Compound, Method, Remark, Result
interface of CdTe with Cd0.875Mg0.125Se0.1875Te0.8125 on a (001) CdTe substrate, ML-HSE06 with spin–orbit coupling, this method failed a lab check, VBO (CdTe relative to Cd0.875Mg0.125Se0.1875Te0.8125) 0.1 eV
interface of Ge with In0.9375Ga0.0625As0.5P0.5 on a (110) In0.8125Ga0.1875P substrate, ML-HSE06 with spin–orbit coupling, this method failed a lab check, VBO (Ge relative to In0.9375Ga0.0625As0.5P0.5) 0.6 eV
Si0.4375Ge0.5625/In0.3125Ga0.6875As0.6875P0.3125 on GaAs(001), ML-HSE06 with spin–orbit coupling, this method failed a lab check, VBO (Si0.4375Ge0.5625 relative to In0.3125Ga0.6875As0.6875P0.3125) 0.3 eV
interface of In0.3125Ga0.6875P with Al0.3125Ga0.6875P on a (001) GaAs substrate, ML-HSE06 with spin–orbit coupling, this method failed a lab check, VBO (In0.3125Ga0.6875P relative to Al0.3125Ga0.6875P) 0.1 eV
interface of Al0.6875Ga0.3125As0.4375Sb0.5625 with Al0.5Ga0.5As0.3125Sb0.6875 on a (001) GaP0.375Sb0.625 substrate, ML-HSE06 with spin–orbit coupling, this method failed a lab check, VBO (Al0.6875Ga0.3125As0.4375Sb0.5625 relative to Al0.5Ga0.5As0.3125Sb0.6875) -0.2 eV
interface of CdS0.0625Se0.9375 with In0.1875Al0.8125As0.4375Sb0.5625 on a (001) MgSe substrate, ML-HSE06 with spin–orbit coupling, this method failed a lab check, VBO (CdS0.0625Se0.9375 relative to In0.1875Al0.8125As0.4375Sb0.5625) -1.1 eV
interface of Al0.4375Ga0.5625As with Al0.8125Ga0.1875As on a (001) InP substrate, ML-HSE06 with spin–orbit coupling, this method failed a lab check, VBO (Al0.4375Ga0.5625As relative to Al0.8125Ga0.1875As) 0.2 eV
interface of Si0.5Ge0.375Sn0.125 with Ge on a (001) Si0.21875Ge0.78125 substrate, ML-HSE06 with spin–orbit coupling, this method failed a lab check, VBO (Si0.5Ge0.375Sn0.125 relative to Ge) -0.2 eV
interface of In0.5Al0.5As0.3125P0.6875 with In0.0625Al0.4375Ga0.5P0.75Sb0.25 on a (001) GaAs substrate, ML-HSE06 with spin–orbit coupling, this method failed a lab check, VBO (In0.5Al0.5As0.3125P0.6875 relative to In0.0625Al0.4375Ga0.5P0.75Sb0.25) -0.4 eV
Ge/Si0.625Ge0.25Sn0.125 on In0.75Al0.25P(110), ML-HSE06 with spin–orbit coupling, this method failed a lab check, VBO (Ge relative to Si0.625Ge0.25Sn0.125) 0.3 eV
interface of Zn0.875Cd0.125Se with Al0.625Ga0.375As0.5P0.5 on a (001) InP substrate, ML-HSE06 with spin–orbit coupling, this method failed a lab check, VBO (Zn0.875Cd0.125Se relative to Al0.625Ga0.375As0.5P0.5) -0.5 eV
interface of MgS0.1875Se0.8125 with Hg0.625Cd0.375S0.875Se0.125 on a (001) InP substrate, ML-HSE06 with spin–orbit coupling, this method failed a lab check, VBO (MgS0.1875Se0.8125 relative to Hg0.625Cd0.375S0.875Se0.125) -0.8 eV
interface of GaAs0.5625Sb0.4375 with In0.1875Ga0.8125As0.25P0.75 on a (001) InP substrate, ML-HSE06 with spin–orbit coupling, this method failed a lab check, VBO (GaAs0.5625Sb0.4375 relative to In0.1875Ga0.8125As0.25P0.75) 0.4 eV
interface of Zn0.25Mg0.75S with ZnSe on a (001) GaAs substrate, ML-HSE06 with spin–orbit coupling, this method failed a lab check, VBO (Zn0.25Mg0.75S relative to ZnSe) -1.3 eV
interface of InAs with In0.0625Al0.9375Sb on a (001) InP substrate, ML-HSE06 with spin–orbit coupling, this method failed a lab check, VBO (InAs relative to In0.0625Al0.9375Sb) -0.4 eV
In0.5Ga0.5As/MgS0.4375Te0.5625 on GaSb(001), ML-HSE06 with spin–orbit coupling, this method failed a lab check, VBO (In0.5Ga0.5As relative to MgS0.4375Te0.5625) 1.0 eV
interface of In0.625Al0.375P with AlAs0.6875P0.0625Sb0.25 on a (110) ZnSe substrate, ML-HSE06 with spin–orbit coupling, this method failed a lab check, VBO (In0.625Al0.375P relative to AlAs0.6875P0.0625Sb0.25) -0.6 eV
interface of In0.1875Ga0.8125N with AlN on a (10−10) GaN substrate, ML-HSE06 with spin–orbit coupling, this method failed a lab check, VBO (In0.1875Ga0.8125N relative to AlN) 0.8 eV
AlP0.6875Sb0.3125/Si0.4375Ge0.5625 on GaAs(001), ML-HSE06 with spin–orbit coupling, this method failed a lab check, VBO (AlP0.6875Sb0.3125 relative to Si0.4375Ge0.5625) -0.5 eV
GaSb/InAs0.75Sb0.25 on InP(110), ML-HSE06 with spin–orbit coupling, this method failed a lab check, VBO (GaSb relative to InAs0.75Sb0.25) 0.3 eV
interface of Hg0.625Cd0.375Te with MgTe on a (110) InSb substrate, ML-HSE06 with spin–orbit coupling, this method failed a lab check, VBO (Hg0.625Cd0.375Te relative to MgTe) 1.0 eV
interface of In0.6875Ga0.3125As0.5625P0.4375 with Al0.25Ga0.75P on a (110) InP substrate, ML-HSE06 with spin–orbit coupling, this method failed a lab check, VBO (In0.6875Ga0.3125As0.5625P0.4375 relative to Al0.25Ga0.75P) 0.1 eV
In0.625Ga0.375As/In0.8125Al0.1875P0.625Sb0.375 on GaAs(110), ML-HSE06 with spin–orbit coupling, this method failed a lab check, VBO (In0.625Ga0.375As relative to In0.8125Al0.1875P0.625Sb0.375) -0.3 eV
interface of Cd0.25Mg0.75S0.875Se0.125 with Si0.65625Ge0.34375 on a (001) Ge0.9Sn0.1 substrate, ML-HSE06 with spin–orbit coupling, this method failed a lab check, VBO (Cd0.25Mg0.75S0.875Se0.125 relative to Si0.65625Ge0.34375) -2.0 eV
ZnSe/ZnTe on ZnS0.5Se0.5(001), ML-HSE06 with spin–orbit coupling, this method failed a lab check, VBO (ZnSe relative to ZnTe) -1.3 eV
interface of Hg0.4375Cd0.5625S with In0.6875Ga0.3125As0.5625Sb0.4375 on a (001) Al0.5Ga0.5Sb substrate, ML-HSE06 with spin–orbit coupling, this method failed a lab check, VBO (Hg0.4375Cd0.5625S relative to In0.6875Ga0.3125As0.5625Sb0.4375) -1.1 eV
interface of InP0.9375Sb0.0625 with Cd0.375Mg0.625S0.875Se0.125 on a (001) InP substrate, ML-HSE06 with spin–orbit coupling, this method failed a lab check, VBO (InP0.9375Sb0.0625 relative to Cd0.375Mg0.625S0.875Se0.125) 1.5 eV
interface of In0.375Ga0.625As0.875Sb0.125 with In0.4375Al0.0625Ga0.5As on a (001) InP substrate, ML-HSE06 with spin–orbit coupling, this method failed a lab check, VBO (In0.375Ga0.625As0.875Sb0.125 relative to In0.4375Al0.0625Ga0.5As) 0.2 eV
interface of MgSe0.875Te0.125 with Al0.5Ga0.5Sb on a (001) InP0.6875Sb0.3125 substrate, ML-HSE06 with spin–orbit coupling, this method failed a lab check, VBO (MgSe0.875Te0.125 relative to Al0.5Ga0.5Sb) -2.0 eV
In0.25Al0.25Ga0.5Sb/AlSb on In0.625Al0.375As(001), ML-HSE06 with spin–orbit coupling, this method failed a lab check, VBO (In0.25Al0.25Ga0.5Sb relative to AlSb) 0.4 eV
interface of Si0.0625Ge0.9375 with Al0.875Ga0.125As on a (110) Ge substrate, ML-HSE06 with spin–orbit coupling, this method failed a lab check, VBO (Si0.0625Ge0.9375 relative to Al0.875Ga0.125As) 1.1 eV
interface of ZnS0.3125Te0.6875 with In0.75Al0.25As on a (001) GaAs substrate, ML-HSE06 with spin–orbit coupling, this method failed a lab check, VBO (ZnS0.3125Te0.6875 relative to In0.75Al0.25As) -0.1 eV